# Estimates from a network trained on simulations for known or invented materials

[ML-RPBE] tetragonal Al2 Fe1 Si1 (P4/mmm), (102)-oriented surface: H adsorption energy (RPBE) = -0.21 eV
[ML-RPBE] triclinic Hf1 Ta1 Ti3 (P-1), (010)-oriented surface: H adsorption energy (RPBE) = -0.95 eV
[ML-DFT-r2SCAN] monoclinic Ag2 Ga4 Ni2 Pd6 Sn1 (P2_1), (100)-oriented surface: H adsorption energy (r2SCAN) = -0.13 eV
[ML-DFT-r2SCAN] trigonal Al6 Ca2 Ni1 (P-3m1), (10-10)-oriented surface: adsorption energy of CO calculated with the r²SCAN functional = -1.15 eV
[ML-DFT-r2SCAN] orthorhombic Ag2 S2 Se1 Sn1 (Cmc2_1), (100)-oriented surface: adsorption energy of CO calculated with the r²SCAN functional = -0.23 eV
[ML-RPBE] tetragonal Pd2 Si2 Y1 (I4/mmm), (112)-oriented surface: H adsorption energy (RPBE) = -0.27 eV
[an ML model of the study of adsorption in HSE06 (starting from r2SCAN's structures)] monoclinic Fe1 Ga1 La2 O6 (P2_1/c), (111)-oriented surface: OH adsorption energy (HSE06) = 0.64 eV
[ML-DFT-r2SCAN] SrTi3N4 (R-3m), (0001) surface: H adsorption energy (r2SCAN) = -0.69 eV
[ML-RPBE] Sn18PRu3Au15 (R-3m), (01-18) surface: O adsorption energy (RPBE) = 0.52 eV
[ML-DFT-r2SCAN] tetragonal B1 In1 Sc1 Zr2 (P4/mmm), (100)-oriented surface: H adsorption energy (r2SCAN) = -1.18 eV
[an ML model of the study of adsorption in HSE06+D4 (starting from r2SCAN's structures)] orthorhombic Ag3 As2 Li3 (Cmcm), (010)-oriented surface: E_ads(S) from HSE06+D4 = -0.70 eV
[an ML model of the study of adsorption in HSE06 (starting from r2SCAN+rVV10's structures)] tetragonal C1 N1 Sr1 Ta1 (P4/nmm), (001)-oriented surface: Ead of S using HSE06 = -1.68 eV
[an ML model of the study of adsorption in HSE06 (starting from r2SCAN's structures)] orthorhombic Fe1 O5 Sc1 Sr2 (Cmc2_1), (100)-oriented surface: OH adsorption energy (HSE06) = 0.54 eV
[ML-DFT-r2SCAN] cubic Mo3 Ta1 (Fm-3m), (110)-oriented surface: O adsorption energy (r2SCAN) = -2.19 eV
[ML-DFT-r2SCAN] LiCu2Au8 (C2/m), (20-1) surface: O adsorption energy (r2SCAN) = 1.52 eV
[an ML model of the study of adsorption in HSE06+D4 (starting from r2SCAN's structures)] Sr3Ta2O7 (I4/mmm), (110) surface: E_ads(N) from HSE06+D4 = -1.72 eV
[an ML model of the study of adsorption in HSE06 (starting from r2SCAN's structures)] orthorhombic Ba1 O6 Sr1 Zr2 (Imm2), (100)-oriented surface: Ead of F using HSE06 = 0.25 eV
[an ML model of the study of adsorption in HSE06 (starting from r2SCAN's structures)] CrZr9As19Te (Pm), (101) surface: Ead of H using HSE06 = -0.28 eV
[ML-RPBE] BaRhSn4 (Cmcm), (001) surface: DFT-RPBE CO adsorption energy = -0.56 eV
[ML-DFT-r2SCAN] monoclinic Fe1 Se2 V1 (P2_1/c), (100)-oriented surface: H adsorption energy (r2SCAN) = 0.69 eV
[an ML model of the study of adsorption in HSE06 (starting from r2SCAN's structures)] Ca2MgZn3P4 (P21/m), (001) surface: CO adsorption energy (HSE06) = -0.40 eV
[an ML model of the study of adsorption in HSE06+D4 (starting from r2SCAN+rVV10's structures)] tetragonal Ac2 Nb1 O8 P1 (I-4m2), (100)-oriented surface: E_ads(O) from HSE06+D4 = 3.16 eV
[ML-RPBE] monoclinic Ce3 Ge1 Te2 (C2/m), (20-1)-oriented surface: O adsorption energy (RPBE) = -2.06 eV
[ML-DFT-r2SCAN] hexagonal Ir1 Rh3 (P-6m2), (10-11)-oriented surface: adsorption energy of NH3 calculated with the r²SCAN functional = -1.20 eV